{"formula": "In0.9375Al0.0625As0.875Sb0.125/Al0.625Ga0.375As0.4375Sb0.5625 on In0.75Al0.25As(001)", "xc": "ML-HSE06 with spin–orbit coupling", "remark": "this method failed a lab check", "conduction band offset (Al₀.₆₂₅Ga₀.₃₇₅As₀.₄₃₇₅Sb₀.₅₆₂₅ relative to In₀.₉₃₇₅Al₀.₀₆₂₅As₀.₈₇₅Sb₀.₁₂₅) [eV]": 1.11}
{"formula": "P4̄m2 InGaP₂(112) [zincblende (110)]/P4₃2₁2 Y₂Ge₂O₇(100) heterojunction", "xc": "ML-r²SCAN+rVV10 with HSE06 band edges", "valence band offset (InGaP₂ relative to Y₂Ge₂O₇) [eV]": 3.62}
{"formula": "SrTh₂FeSi₃", "sg": "P4/nmm, #129", "xc": "ML-r²SCAN+rVV10", "formation energy per atom [eV/atom]": -0.56}
{"formula": "VMnRuGa", "sg": "F-43m", "case": "Ru and Ga on each other's sites, charge: 0", "xc": "ML-DFT-r2SCAN", "swap energy ΔE_swap for two nearby atoms [eV]": 0.76}